Calculated results with some random noise added

Q: What does approximate HSE06 give for substitutional Zn on the Al sublattice next to a Cu atom at an interstitial site in corundum (Al2O3) (remark: Zn_Al–Cu_i(+2) can rearrange into a lower defect; Zn_Al–Cu_i can rearrange into a lower defect)?
A: The transition level above valence band (+2/+1) is 1.35 eV.

Task: estimate the approximate HSE06 result for substitutional Sr on the Hf site and substitutional Ti on the Hf site on neighbouring sites in HfO2 in Pca21 (remark: the host may rearrange around Sr_Hf–Ti_Hf(+2); the host may rearrange around Sr_Hf–Ti_Hf(+1)).
Answer: thermodynamic charge transition level (+2/+1) from the valence band 0.42 eV